At the ML-r²SCAN level, ScTi2GaC (Amm2, #38) shows a Drude plasma frequency of 3.2 eV.
According to ML-r²SCAN, Th2Rh6C (P4/mmm) has a Drude plasma frequency of 3.9 eV.
According to ML-r²SCAN, Fe4Hg2As3Se9 (C2/m) has a Drude plasma frequency of 1.0 eV.
At the ML-r²SCAN level, Y6Co2Al (Immm, #71) shows a Drude plasma frequency of 1.5 eV.
According to ML-r²SCAN, BaMg9Zn3 (C2/m, #12) has a Drude plasma frequency of 4.4 eV.
At the ML-r²SCAN+rVV10 level, Sr2Sn4As3O2 (I4/mmm, #139) shows a Drude plasma frequency of 2.9 eV.
At the ML-r²SCAN level, YGe4 (P4/mbm, #127) shows a Drude plasma frequency of 5.1 eV.
According to ML-r²SCAN+rVV10, Mn2Sb9TeRh8 (P4mm, #99) has a Drude plasma frequency of 2.8 eV.
At the ML-r²SCAN+U level, Ni2PtUO8 (Cmmm, #65) shows a Drude plasma frequency of 1.2 eV.
At the ML-r²SCAN level, Nb2Co3Rh (P63/mmc, #194) shows a Drude plasma frequency of 2.5 eV.
At the ML-r²SCAN, from the Fermi surface level, Ni2Mg (P4/n, #85) shows a direction-averaged plasma frequency of 3.7 eV.
According to ML-r²SCAN, Co2Ni9Pd (P4/mmm, #123) has a Drude plasma frequency of 6.1 eV.
At the ML-r²SCAN level, La3NiPt (R3, #146) shows a Drude plasma frequency of 2.0 eV.
According to ML-r²SCAN, Hf6Sc3ZnIr2Rh11 (P4/mmm, #123) has a Drude plasma frequency of 3.5 eV.
At the ML-r²SCAN level, LaTh2 (I-43m) shows a Drude plasma frequency of 3.5 eV.
At the ML-r²SCAN level, LaSn2Ir6Pt2 (P-62c) shows a Drude plasma frequency of 2.9 eV.
According to ML-r²SCAN, from the Fermi surface, CaPd4Si3 (P21/m) has a direction-averaged plasma frequency of 3.8 eV.
According to ML-r²SCAN, LaPdCuAu (R3m, #160) has a Drude plasma frequency of 4.3 eV.
At the ML-r²SCAN level, La4YEu5 (P4/mmm, #123) shows a Drude plasma frequency of 1.8 eV.
According to ML-r²SCAN, WPd9Cu2 (P4/mmm) has a Drude plasma frequency of 3.5 eV.
At the ML-r²SCAN level, Ti4ZrSi3 (P-31m, #162) shows a Drude plasma frequency of 2.8 eV.
At the ML-r²SCAN level, La3Pd7Li2 (R-3m, #166) shows a Drude plasma frequency of 2.7 eV.
According to ML-r²SCAN, LaFeCo2 (R-3m, #166) has a Drude plasma frequency of 2.7 eV.
According to ML-r²SCAN, EuPd2Si2 (I4/mmm, #139) has a Drude plasma frequency of 4.1 eV.
At the ML-r²SCAN+rVV10, from the Fermi surface level, Zr5As5P5Pd4Au6 (Pmm2, #25) shows a direction-averaged plasma frequency of 2.3 eV.
According to ML-r²SCAN, Li2LaGa4 (R-3m, #166) has a Drude plasma frequency of 3.7 eV.
At the ML-r²SCAN level, CaHo4 (Cm, #8) shows a Drude plasma frequency of 1.6 eV.
At the ML-r²SCAN level, Mg4RhPd3 (R-3m, #166) shows a Drude plasma frequency of 5.4 eV.
According to ML-r²SCAN, Sc2Te (C2/m) has a Drude plasma frequency of 1.8 eV.
According to ML-r²SCAN, La4Si7 (C2/m, #12) has a Drude plasma frequency of 2.8 eV.
At the ML-r²SCAN level, Mg2Rh5SnPt2 (P4/mbm, #127) shows a Drude plasma frequency of 3.8 eV.
According to ML-r²SCAN, Ag2Ni2Al (C2/c) has a Drude plasma frequency of 4.8 eV.